# Properties predicted by machine learning (not calculations)

Compound; Symmetry; Case; Method; Remark; (0/-1) defect level above the top of the valence band [eV]
Ag₁₀Te₄Se₁₃; Cm; Ag antisite on the Te site; ML-hybrid DFT (HSE06); further charges may be stable; 0.30
Al₃YN₄; Cm; Mn substituting for Y; ML-hybrid DFT (HSE06); further charges may be stable; 2.03
TlCsTe₂; C2/c; Tl antisite on the Cs site; ML-r2SCAN with HSE06 band edges; further charges may be stable; 1.24
C11H8N2; Cc; C on N's site; ML-r2SCAN with HSE06 band edges; further charges may be stable; 2.40